Surrogate-model predictions

crystal  theory  remark  result
La(001) in contact with Li₃PO₄(010)  ML-predicted r2SCAN+rVV10  this method failed a lab check: a work of adhesion's change between two substrates  ideal work of separation (W_sep) 0.6 J/m2
Er(0001) deposited on MgAu(111)  ML-predicted r2SCAN+rVV10  -  separation work 2.83 J/m2
Fd-3m Bi2Ir2O7(110) on R-3m RbHoO2(10-14)  ML-predicted r2SCAN+rVV10  this method failed a lab check: work of separation  separation work 1.39 J/m2
P63/mmc Ti(10-10) on Pm-3m ScPt(110)  ML-predicted r2SCAN+rVV10  -  separation work 3.28 J/m2
HfIr₃(111) deposited on VN(100)  ML-predicted r2SCAN+rVV10  -  separation work 3.01 J/m2
YbSi₂(101̄1) deposited on Ca₃Ti₂O₇(110)  ML-predicted r2SCAN+rVV10  this method failed a lab check: work of separation  separation work 1.06 J/m2
Fe(110) in contact with LaGaO₃(100)  ML-predicted r2SCAN+rVV10  this method failed a lab check: a work of adhesion's change between two substrates  ideal work of separation (W_sep) 1.83 J/m2
MoP(101̄0) deposited on tetragonal MoO₂(100)  ML-predicted r2SCAN+rVV10  -  separation work 1.04 J/m2
Ni₃Si(100) deposited on LaMg₃(100)  ML-predicted r2SCAN+rVV10  -  separation work 3.18 J/m2
Ba₃SiO₅(110) deposited on LiNbO₂(0001)  ML-predicted r2SCAN+rVV10  -  separation work 1.6 J/m2
MnAs(101̄0) deposited on Y₃Ge₅(001)  ML-predicted r2SCAN+rVV10  -  separation work 1.54 J/m2
InSbS₃(001) deposited on SrTiO₃(100)  ML-predicted r2SCAN+rVV10  -  separation work 0.5 J/m2
ScBO₃(101̄4) deposited on Cr₂O₃(101̄1)  ML-predicted r2SCAN+rVV10  -  separation work 1.31 J/m2
Gd₃NbO₇(010) deposited on Ba₃GeO(010)  ML-predicted r2SCAN+rVV10  -  separation work 1.32 J/m2
TiAlN₂(110) [rock salt (100)] deposited on MoC(112̄0)  ML-predicted r2SCAN+rVV10  -  separation work 2.31 J/m2
Ca(111) in contact with MgTiO₃(0001)  ML-predicted r2SCAN+rVV10  this method failed a lab check: a work of adhesion's change between two substrates  ideal work of separation (W_sep) 1.83 J/m2
Pm-3m Cu3Au(111) on C2/c ZnSiO3(100)  ML-predicted r2SCAN+rVV10  this method failed a lab check: work of separation  separation work 1.19 J/m2
Li(110) deposited on K₂Se(110)  ML-predicted r2SCAN+rVV10  this method failed a lab check: work of separation  separation work 0.53 J/m2
P4/mmm MnPd(110) on Cmcm SrSn(111)  ML-predicted r2SCAN+rVV10  -  separation work 1.87 J/m2
Ba₃MgNb₂O₉(101̄2) deposited on InGaP₂(100) [zincblende (110)]  ML-predicted r2SCAN+rVV10  -  separation work 0.84 J/m2
Tm(0001) deposited on RuAl(110)  ML-predicted r2SCAN+rVV10  -  separation work 3.94 J/m2
V₃Si(100) deposited on NbIr(101)  ML-predicted r2SCAN+rVV10  -  separation work 4.78 J/m2
TmIn₃(100) deposited on Na₃Sb(0001)  ML-predicted r2SCAN+rVV10  this method failed a lab check: work of separation  separation work 0.72 J/m2
Pnma Ni2Ge(001) on R-3m LaCuO2(11-20)  ML-predicted r2SCAN+rVV10  this method failed a lab check: work of separation  separation work 1.27 J/m2
Ga₄GeO₈(001) deposited on PbZrO₃(001)  ML-predicted r2SCAN+rVV10  -  separation work 1.77 J/m2
LaOBr(001) deposited on BaHBr(001)  ML-predicted r2SCAN+rVV10  -  separation work 0.21 J/m2
CoGe(001) deposited on Ta₂GaC(0001)  ML-predicted r2SCAN+rVV10  -  separation work 4.5 J/m2
Co₂Al₉(001) deposited on CuMnAs(100)  ML-predicted r2SCAN+rVV10  -  separation work 2.4 J/m2
La₄O₄Se₃(100) deposited on cubic CuI(100)  ML-predicted r2SCAN+rVV10  -  separation work 0.47 J/m2
Rh(111) deposited on RbI(110)  ML-predicted r2SCAN+rVV10  this method failed a lab check: work of separation  separation work 0.64 J/m2
tetragonal MoO₂(101) deposited on CdSnAs₂(101)  ML-predicted r2SCAN+rVV10  this method failed a lab check: work of separation  separation work 0.66 J/m2
Pnnm CaCl2(010) on Fd-3m Ca2Nb2O7(110)  ML-predicted r2SCAN+rVV10  -  separation work 0.41 J/m2